formula; symmetry; system; theory; remark; result
CaAgSb; Pnma; H in an interstitial position (Hᵢ); ML-HSE; further charges may be stable; (0/-) charge transition level above the VBM 0.00 eV
amorphous La46Ta29Hf25 oxide; -; -; ML-r2SCAN+rVV10; a learned potential made the glass; density (d) 7.56 g/cm3
CoPd₄Pt₃; C2/m; -; ML-r²SCAN; -; plasma energy ħω_p 5.32 eV
Hf5Ta2N10; C2/m; (100) surface; ML-r²SCAN; -; IP 4.65 eV